Rough figures, taken from calculations and perturbed at random.

If approximate r2SCAN+rVV10 with HSE06 band edges is used for I4/mmm Mn2Au(001) on P42/mnm MgTa2O6(100) (remark: this method failed a lab check: a barrier's change between two metals on one substrate), the resulting electron injection barrier is 0.5 eV.
Approximate r2SCAN with HSE06 band edges predicts the electron injection barrier for a WGe2/BP (001) Schottky junction (remark: this method failed a lab check: a barrier's change between two contacts on one III–V crystal; this method failed a lab check: a barrier's change between two nitrides or other such compounds on Si or Ge) to be about 1.70 eV.
Turning to ZrGe2 on CdZnTe2(001) (remark: this method failed a lab check: a barrier's change between two contacts on one III–V crystal; this method failed a lab check: a barrier's change between two nitrides or other such compounds on Si or Ge), the approximate r2SCAN with HSE06 band edges electron injection barrier amounts to 1.2 eV.
For the electron injection barrier for Cmcm ScSi(001) on P41212 TeO2(100) (remark: this method failed a lab check: a barrier's change between two metals on one substrate), the approximate r2SCAN+rVV10 with HSE06 band edges value is 1.66 eV.
Evaluating the electron injection barrier for a WB2/CdTe (110) Schottky junction (remark: this method failed its lab check) with approximate r2SCAN with HSE06 band edges gives 0.27 eV.
Our approximate r2SCAN+rVV10 with HSE06 band edges estimate of the electron injection barrier for R-3c InF3 (0001) with a Fm-3m Pd (111) overlayer (remark: this method failed a lab check: a barrier's change between two metals on one substrate) is about 1.90 eV.
